At the ML-r2SCAN and HSE06 level, CoMgOS (P63mc, #186) shows an ε(0) of 9.0.
At the ML-DFT-r2SCAN level, Ni2TeO6 (P312, #149) shows an ε(0) of 12.6.
According to ML-DFT-r2SCAN, lithium metaarsenate (Fd-3m, #227) has an ε(0) of 14.1.
At the ML-r2SCAN and HSE06 level, Ti3Si2Ag3Te3O22 (F-43m) shows an ε(0) of 18.0.
At the ML-r2SCAN+U and HSE06 level, VPb2F8 (C2/m, #12) shows an ε(0) of 18.8.
According to ML-PBEsol+U, Cu6Nb2As2O17 (Cmc21, #36) has an ε(0) of 19.1.
At the ML-r2SCAN and HSE06 level, Zn5CuO6 (C2/m, #12) shows an ε(0) of 19.1.
According to ML-r2SCAN+U and HSE06, BaMgSbPbO6 (C2/m) has an ε(0) of 20.9.
According to ML-DFT-HSE06, TiFeO3 (R3c) has an ε(0) of 27.5.
According to ML-DFT-r2SCAN, Cu4Na15Ge6Cl5F30 (R-3c, #167) has an ε(0) of 10.2.
According to ML-r2SCAN and r2SCAN+rVV10, ZnSbP (C2, #5) has an ε(0) of 19.3.
According to ML-DFT-r2SCAN, LaB3F12 (P63/m, #176) has an ε(0) of 4.97.
According to ML-r2SCAN and r2SCAN+rVV10, Ag2GaAlSe4 (P-1, #2) has an ε(0) of 9.3.
At the ML-r2SCAN+U, with HSE06's ε∞ level, cesium lanthanum sulfate (R3m, #160) shows an ε(0) of 7.8.
According to ML-DFT-r2SCAN, Ca3PN (Pm-3m) has an ε(0) of 41.4.
According to ML-DFT-HSE06, BaB2O4 (R3c) has an ε(0) of 7.4.
At the ML-DFT-r2SCAN level, AlAgLi2F6 (R3, #146) shows an ε(0) of 7.2.
At the ML-r2SCAN, with HSE06's ε∞ level, Pa4Li3KO12 (Im-3, #204) shows an ε(0) of 22.7.
According to ML-r2SCAN+U and HSE06, Ca2FeAlO5 (Ima2) has an ε(0) of 15.7.
At the ML-r2SCAN and r2SCAN+rVV10 level, NaAlGeSe4 (I-4) shows an ε(0) of 8.3.
At the ML-r2SCAN+U and HSE06 level, VSiO9As2 (P4/ncc, #130) shows an ε(0) of 5.98.
At the ML-DFT-r2SCAN level, Ag6VTaSe8 (P-43m, #215) shows an ε(0) of 5.86.
At the ML-DFT-r2SCAN level, Fe2TaNa2AsO8 (P21/c, #14) shows an ε(0) of 16.9.
According to ML-DFT-r2SCAN, CaBa3Si2 (Pmc21, #26) has an ε(0) of 32.6.